compound & symmetry & theory & result \\
\hline
Ag2ZnGeSe2S2 & Fmm2, #42 & ML-r²SCAN+SOC & valence-band spin-splitting energy 0.57 meV \\
Co2Pd2O7 & Fd-3m, #227 & ML-r²SCAN+U & spin polarisation at the Fermi level 97 % \\
Ba4SbPO & I4mm, #107 & ML-r2SCAN & highest electromechanical coupling k² in the thickness-shear mode 0.6 % \\
Be2OF2 & P42/nmc, #137 & ML-r²SCAN shifted to the HSE06 gap & E_onset (direct absorption, α = 1/μm) 9.55 eV \\